Estimates, from a fitted model

Columns: ML-estimated average volume per atom [Å³ per atom]; ML-estimated Debye θ [K]; ML-estimated elastic modulus E [GPa]; ML-estimated hardness [HV]; ML-estimated formation enthalpy [eV/atom]
Ba3Mg3O14SV2 14.37, 400, 94, 507, -2.85
C2/c EuZr2(SN)2 17.05, 375, 156, 688, -2.00
Ca2AlTi0.85Pt0.15Si2O9F 11.54, 594, 160, 822, -3.32